Estimates for ideal, clean interfaces

According to ML-estimated r2SCAN+rVV10, R-3m PtCoO2(01-12) deposited on R-3m Ti5Al2C3(0001) has an interfacial work of separation of 5.1 J/m2.
According to ML-estimated r2SCAN+rVV10, Fm-3m lithium hydride (100) deposited on R3m Sb2TeSe2(0001) has an interfacial work of separation of 0.27 J/m2.
At the ML-estimated r2SCAN+rVV10 level, P63/mmc Ti2AlN(0001) deposited on I4/mcm Nb5Ge3(101) shows an interfacial work of separation of 4.71 J/m2.
At the ML-estimated r2SCAN+rVV10 level, P42/mnm tantalum dioxide (110) deposited on P4/mmm TaRu(101) shows an interfacial work of separation of 2.43 J/m2.